Estimated by a model fitted to DFT

film of Fe₃Al₂Si₄(010) (Cmcm) on NiSi₂(111) (Fm3̄m)
functional: estimated r²SCAN+rVV10
work of separation: 3.05 J/m²

Re(0001)–ReB₂(101̄0) interface
functional: estimated r²SCAN+rVV10
remark: this method has passed no lab check, and failed one on pairs that react
work of separation: 5.24 J/m²

film of Co(101̄0) (P6₃/mmc) on TiSi₂(010) (Cmcm)
functional: estimated r²SCAN+rVV10
work of separation: 4.6 J/m²

film of TmAu(110) (Pm3̄m) on Zr(0001) (P6₃/mmc)
functional: estimated r²SCAN+rVV10
work of separation: 2.88 J/m²

Cu(111)–Hf-terminated SrHfO₃(010) interface
functional: estimated r²SCAN+rVV10
remark: this method failed a lab check: a work of adhesion's change between two substrates
work of separation: 1.18 J/m²

film of Er(101̄0) (P6₃/mmc) on ZrIr₃(100) (Pm3̄m)
functional: estimated r²SCAN+rVV10
work of separation: 4.91 J/m²

film of Ti₂C(111) (Fd3̄m) on Pd(111) (Fm3̄m)
functional: estimated r²SCAN+rVV10
work of separation: 5.78 J/m²

film of Ir₃Si₄(100) (Pnma) on Hf(101̄0) (P6₃/mmc)
functional: estimated r²SCAN+rVV10
work of separation: 4.41 J/m²

film of TiSi(110) (Pnma) on GdAlO₃(100) (Pnma)
functional: estimated r²SCAN+rVV10
remark: this method failed a lab check: work of separation
work of separation: 1.71 J/m²

film of Zr₉S₂(101) (I4₁/amd) on NiAs(101̄0) (P6₃/mmc)
functional: estimated r²SCAN+rVV10
work of separation: 3.6 J/m²

film of MoO₂(001) (P4₂/mnm) on KI(110) (Fm3̄m)
functional: estimated r²SCAN+rVV10
remark: this method failed a lab check: work of separation
work of separation: 0.53 J/m²

film of SrF₂(110) (Fm3̄m) on YCuO₂(112̄0) (P6₃/mmc)
functional: estimated r²SCAN+rVV10
work of separation: 0.96 J/m²

I4/mcm TiSb2(112) on P3121 GeO2(10-10)
functional: estimated r²SCAN+rVV10
remark: this method failed a lab check: work of separation
work of separation: 2.52 J/m²

film of Ag(110) (Fm3̄m) on Ag₂BaGeS₄(110) (I4̄2m)
functional: estimated r²SCAN+rVV10
remark: this method failed a lab check: work of separation
work of separation: 1.27 J/m²

Cmcm BaPd(010) on P63/mmc MnSb(10-10)
functional: estimated r²SCAN+rVV10
work of separation: 1.23 J/m²

film of Si(100) (Fd3̄m) on RbI(100) (Fm3̄m)
functional: estimated r²SCAN+rVV10
work of separation: 0.34 J/m²

P-62m Pd2Ge(11-21) on C2/m As2Te3(100)
functional: estimated r²SCAN+rVV10
remark: this method failed a lab check: work of separation
work of separation: 0.95 J/m²

film of VNi₃(101) (I4/mmm) on Ga(001) (Cmce)
functional: estimated r²SCAN+rVV10
work of separation: 3.93 J/m²

film of V₃Sb(100) (Pm3̄n) on WB(001) (I4₁/amd)
functional: estimated r²SCAN+rVV10
work of separation: 4.13 J/m²

Fm-3m Al(100) on P6/mmm NdGa2(10-11)
functional: estimated r²SCAN+rVV10
work of separation: 1.99 J/m²

film of Bi₂Ru₂O₇(100) (Fd3̄m) on TlAlF₄(001) (P4/mmm)
functional: estimated r²SCAN+rVV10
remark: this method failed a lab check: work of separation
work of separation: 0.9 J/m²

film of NbAs(001) (I4₁md) on Rb₂O(111) (Fm3̄m)
functional: estimated r²SCAN+rVV10
remark: this method failed a lab check: work of separation
work of separation: 0.45 J/m²

film of Mo₃Al₂C(100) (P4₁32) on Mo(100) (Im3̄m)
functional: estimated r²SCAN+rVV10
work of separation: 5.93 J/m²

Pm-3n Mo3Si(110) on Ccce AuSn4(110)
functional: estimated r²SCAN+rVV10
work of separation: 3.45 J/m²

film of InSe(0001) (R3m) on K₂PtCl₆(111) (Fm3̄m)
functional: estimated r²SCAN+rVV10
work of separation: 0.24 J/m²

film of Nb(100) (Im3̄m) on MgTiO₃(011̄2) (R3̄)
functional: estimated r²SCAN+rVV10
remark: this method failed a lab check: work of separation
work of separation: 2.22 J/m²

film of NiAs(101̄1) (P6₃/mmc) on MoSi₂(101) (I4/mmm)
functional: estimated r²SCAN+rVV10
work of separation: 2.72 J/m²

film of Al(110) (Fm3̄m) on V₃B₂(100) (P4/mbm)
functional: estimated r²SCAN+rVV10
work of separation: 4.08 J/m²

film of SrWO₄(001) (I4₁/a) on Ga₂AsP(001) (P4̄m2) [zincblende (100)]
functional: estimated r²SCAN+rVV10
work of separation: 0.95 J/m²

film of ScAl₃(110) (Pm3̄m) on IrO₂(110) (P4₂/mnm)
functional: estimated r²SCAN+rVV10
work of separation: 4.08 J/m²

P-6m2 MoP(0001) on P-3m1 MgBr2(0001)
functional: estimated r²SCAN+rVV10
remark: this method failed a lab check: work of separation
work of separation: 0.51 J/m²

film of SiO₂(101) (P4₁2₁2) on SrMg₂Sb₂(0001) (P3̄m1)
functional: estimated r²SCAN+rVV10
work of separation: 2.03 J/m²